Within ML-r²SCAN+rVV10, BL SbAsO$_{4}$ (remark: this method failed a lab check) is found to have a separation energy per unit area of 0.436 J/m^2.
BL TiTaS$_{4}$ was studied in ML-r²SCAN+rVV10 (remark: this method failed a lab check), where its separation energy per unit area equals 0.339 J/m^2.
Within ML-r²SCAN+rVV10, BL AlS (remark: this method failed a lab check) is found to have a separation energy per unit area of 0.225 J/m^2.
BL Ca(OH)$_{2}$ was studied in ML-r²SCAN+rVV10 (remark: this method failed a lab check), where its separation energy per unit area equals 0.461 J/m^2.
the black phosphorus bilayer was studied in ML-r²SCAN+rVV10 (remark: this method failed a lab check), where its separation energy per unit area equals 0.374 J/m^2.
Within ML-r²SCAN+rVV10, BL NbOsTe$_{4}$ (remark: this method failed a lab check) is found to have a separation energy per unit area of 0.374 J/m^2.
Within ML-r²SCAN+rVV10, BL PI$_{3}$ (remark: this method failed a lab check) is found to have a separation energy per unit area of 0.202 J/m^2.
BL SnAs$_{2}$S$_{6}$ was studied in ML-r²SCAN+rVV10 (remark: this method failed a lab check), where its separation energy per unit area equals 0.250 J/m^2.
BL SnSb$_{2}$Te$_{4}$ was studied in ML-r²SCAN+rVV10 (remark: this method failed a lab check), where its separation energy per unit area equals 0.326 J/m^2.
BL InO(OH) was studied in ML-r²SCAN+rVV10 (remark: this method failed a lab check), where its separation energy per unit area equals 0.686 J/m^2.
BL InGeTe was studied in ML-r²SCAN+rVV10 (remark: this method failed a lab check), where its separation energy per unit area equals 0.253 J/m^2.
Within ML-r²SCAN+rVV10, bilayer tungsten (remark: this method failed a lab check) is found to have a separation energy per unit area of 0.383 J/m^2.
BL Bi$_{3}$Se$_{4}$ was studied in ML-r²SCAN+rVV10 (remark: this method failed a lab check), where its separation energy per unit area equals 0.315 J/m^2.
bilayer MnBr2(H2Te)2 was studied in ML-r²SCAN+rVV10 (remark: this method failed a lab check), where its separation energy per unit area equals 0.247 J/m^2.
Within ML-r²SCAN+rVV10, bilayer FeMnSe4 (remark: this method failed a lab check) is found to have a separation energy per unit area of 0.394 J/m^2.
Within ML-r²SCAN+rVV10, BL V$_{2}$Te$_{5}$ (remark: this method failed a lab check) is found to have a separation energy per unit area of 0.350 J/m^2.
2L-HgCl$_{2}$ (SG 164) was studied in ML-r²SCAN+rVV10 (remark: this method failed a lab check), where its separation energy per unit area equals 0.275 J/m^2.
bilayer Ti2PSe2 was studied in ML-r²SCAN+rVV10 (remark: this method failed a lab check), where its separation energy per unit area equals 0.374 J/m^2.
BL MnBr$_{2}$ was studied in ML-r²SCAN+rVV10 (remark: this method failed a lab check), where its separation energy per unit area equals 0.195 J/m^2.
BL Ta$_{2}$AgTe$_{4}$ was studied in ML-r²SCAN+rVV10 (remark: this method failed a lab check), where its separation energy per unit area equals 0.422 J/m^2.
Within ML-r²SCAN+rVV10, BL Cd(OH)$_{2}$ (remark: this method failed a lab check) is found to have a separation energy per unit area of 0.549 J/m^2.
Within ML-r²SCAN+rVV10, BL HfTe$_{3}$ (remark: this method failed a lab check) is found to have a separation energy per unit area of 0.381 J/m^2.
Within ML-r²SCAN+rVV10, BL AgGeP$_{2}$Se$_{6}$ (remark: this method failed a lab check) is found to have a separation energy per unit area of 0.273 J/m^2.
Within ML-r²SCAN+rVV10, bilayer FePS3 (remark: this method failed a lab check) is found to have a separation energy per unit area of 0.269 J/m^2.